# Output of a DFT surrogate for materials that may not exist

[ML-BEEF-vdW, on RPBE's structures] NdRhGe3 (space group I4mm), (105) surface: ΔE_ads of H* (DFT, BEEF-vdW) = -0.08 eV
[ML-r2SCAN+rVV10] Cr(110) bonded to molybdenum disilicide-structured WSi2(101) (remark: this method failed a lab check): work of separation W_sep = 4.17 J/m²
[ML-DFT (r2SCAN)] rhombohedral TiPbO3 (space group R-3), (10-10)-oriented surface: ionization potential = 5.42 eV
[ML-r2SCAN+rVV10 with HSE06 band edges] KCdSb (space group P4/nmm), In on Cd's site (remark: further charges may be stable): E(+1/0) - E_VBM = 0.35 eV
[ML-r2SCAN+rVV10] orthorhombic LiTlCl2 (space group Cmcm): modulus of rigidity = 9.4 GPa
[ML-r2SCAN+rVV10] tetragonal ScFr2F5 (space group I4mm): hole effective mass m_h* = 8.8 m_e
[ML-r2SCAN+rVV10] amorphous SiO2-MgO (molar ratio 96:4) (remark: a learned potential made the glass): gravimetric density = 2.24 g/cm3
[an ML model of a learned potential] amorphous Al0.51Y0.37Sc0.12O0.83N0.45: specific mass = 4.04 g/cm3